{"formula": "barium iodate", "sg": "Pa-3, No. 205", "xc": "ML-DFT-r2SCAN", "formation energy [eV/atom]": -1.10}
{"formula": "SiMo2C4", "sg": "Pnnm", "xc": "ML-DFT-r2SCAN", "formation energy [eV/atom]": 0.09}
{"formula": "Cs₄La₂PdAu₇", "sg": "R-3, No. 148", "xc": "ML-optB88-vdW", "formation energy [eV/atom]": -0.44}
{"formula": "Y₄Sb₃S", "sg": "Cmmm, No. 65", "xc": "ML-r2SCAN+rVV10", "formation energy [eV/atom]": -1.60}
{"formula": "Pr₂ScGaO₆", "sg": "P2₁/c, No. 14", "xc": "ML-DFT-r2SCAN", "formation energy [eV/atom]": -3.36}
{"formula": "BaPb2Bi2", "sg": "I4/mmm", "xc": "ML-r2SCAN+rVV10", "formation energy [eV/atom]": -0.41}
{"formula": "Cr4Re2SiPdPb", "sg": "P-3m1", "xc": "ML-r2SCAN+rVV10", "formation energy [eV/atom]": 0.00}
{"formula": "ZrRe₄B₅", "sg": "Cmcm, No. 63", "xc": "ML-DFT-r2SCAN", "formation energy [eV/atom]": -0.46}
{"formula": "Ta₃ZnGa₆", "sg": "R-3m, No. 166", "xc": "ML-r2SCAN+rVV10", "formation energy [eV/atom]": -0.18}
{"formula": "HfMg₂In₂C₂", "sg": "P6₃/mmc, No. 194", "xc": "ML-DFT-r2SCAN", "formation energy [eV/atom]": -0.29}
{"formula": "Ti₃MoN₅", "sg": "C2/m, No. 12", "xc": "ML-DFT-r2SCAN", "formation energy [eV/atom]": -1.44}
{"formula": "Ti4Ni3Rh", "sg": "P2", "xc": "ML-DFT-r2SCAN", "formation energy [eV/atom]": -0.47}
{"formula": "Al₄₈HfGe₁₁O₉₆", "sg": "C2/m, No. 12", "xc": "ML-DFT-r2SCAN", "formation energy [eV/atom]": -3.00}
{"formula": "ScHfNiRu", "sg": "F-43m", "xc": "ML-DFT-r2SCAN", "formation energy [eV/atom]": -0.59}
{"formula": "HfSnAs₂", "sg": "P-6m2, No. 187", "xc": "ML-DFT-r2SCAN", "formation energy [eV/atom]": -0.54}
{"formula": "ScCrHf₂", "sg": "P4/mmm, No. 123", "xc": "ML-DFT-r2SCAN", "formation energy [eV/atom]": 0.09}
{"formula": "SbGaPt2", "sg": "P4/mmm", "xc": "ML-DFT-r2SCAN", "formation energy [eV/atom]": -0.37}
{"formula": "CsK₃Zr₃Ir₆O₁₃", "sg": "P4/mmm, No. 123", "xc": "ML-DFT-r2SCAN", "formation energy [eV/atom]": -1.89}
{"formula": "SrIrAs₂", "sg": "R-3m, No. 166", "xc": "ML-DFT-r2SCAN", "formation energy [eV/atom]": -0.75}
{"formula": "V₃SiTe₂", "sg": "P6₃/mmc, No. 194", "xc": "ML-r2SCAN+rVV10", "formation energy [eV/atom]": -0.48}
{"formula": "La₂YAs₃", "sg": "P-3m1, No. 164", "xc": "ML-r2SCAN+rVV10", "formation energy [eV/atom]": -1.82}
{"formula": "GdInCF₂", "sg": "P3m1, No. 156", "xc": "ML-r2SCAN+rVV10", "formation energy [eV/atom]": -2.18}
{"formula": "K₂LiGaSiSe₅", "sg": "P1, No. 1", "xc": "ML-r2SCAN+rVV10", "formation energy [eV/atom]": -1.08}
{"formula": "CoSn₁₁H₃₂C₁₁N₂O₁₀", "sg": "P-1, No. 2", "xc": "ML-r2SCAN+rVV10", "formation energy [eV/atom]": -0.44}